Estimated by a model fitted to DFT

Q: What does ML-r2SCAN+rVV10 give for orthorhombic Y$_{3}$Ge$_{5}$(001) with a cubic LaZn(110) overlayer?
A: The work of separation is 2 J/m2.

Q: What does ML-r2SCAN+rVV10 give for SiO$_{2}$(101) (I-42d) with a L10 NbIr(101) overlayer (remark: this method failed a lab check: work of separation)?
A: The work of separation is 2.77 J/m2.

Task: estimate the ML-r2SCAN+rVV10 result for cubic MgPd(110) with a hcp Tl(10-11) overlayer.
Answer: work of separation 1.48 J/m2

Q: What does ML-r2SCAN+rVV10 give for CrB-type NiB(010) with a cubic Laves phase YPt$_{2}$(111) overlayer?
A: The work of separation is 3.34 J/m2.

Q: What does ML-r2SCAN+rVV10 give for rhombohedral NaTmS$_{2}$(0001) with a β′-NbRu(111) overlayer (remark: this method failed a lab check: work of separation)?
A: The work of separation is 1.64 J/m2.

Task: estimate the ML-r2SCAN+rVV10 result for bcc Mo(110) with a tetragonal NbAs(001) overlayer.
Answer: work of separation 4.94 J/m2

Task: estimate the ML-r2SCAN+rVV10 result for fcc Pb(110) with a cubic TiN(100) overlayer.
Answer: work of separation 0.79 J/m2

Q: What does ML-r2SCAN+rVV10 give for P42/mnm CoGa3(100) on P-6m2 MoC(10-10)?
A: The work of separation is 3.15 J/m2.

Task: estimate the ML-r2SCAN+rVV10 result for hexagonal Hf(10-11) with an orthorhombic Nb$_{5}$B$_{6}$(010) overlayer.
Answer: work of separation 4.56 J/m2

Q: What does ML-r2SCAN+rVV10 give for MgAl$_{2}$O$_{4}$(001) covered by TiAl(101) (remark: this method failed a lab check: a work of adhesion's change between two substrates)?
A: The work of separation is 0.82 J/m2.

Q: What does ML-r2SCAN+rVV10 give for spinel MgSc$_{2}$S$_{4}$(100) with a hexagonal Nb$_{3}$Te$_{4}$(10-10) overlayer (remark: this method failed a lab check: work of separation)?
A: The work of separation is 0.89 J/m2.

Q: What does ML-r2SCAN+rVV10 give for TiO$_{2}$(100) (P4$_{2}$/mnm) with a cubic AlP(111)B overlayer?
A: The work of separation is 0.57 J/m2.

Q: What does ML-r2SCAN+rVV10 give for tetragonal Y$_{2}$BiO$_{2}$(001) with a cubic Sc$_{3}$InN(100) overlayer?
A: The work of separation is 2.25 J/m2.

Q: What does ML-r2SCAN+rVV10 give for rhombohedral B$_{6}$As(0001) with a cubic VH$_{2}$(111) overlayer (remark: this method failed a lab check: work of separation)?
A: The work of separation is 3.04 J/m2.

Task: estimate the ML-r2SCAN+rVV10 result for orthorhombic Bi$_{2}$TeO$_{5}$(100) with a tetragonal LaCuOS(001) overlayer.
Answer: work of separation 0.97 J/m2

Task: estimate the ML-r2SCAN+rVV10 result for hcp Os(10-10) with a L12 ScRh$_{3}$(100) overlayer.
Answer: work of separation 5.64 J/m2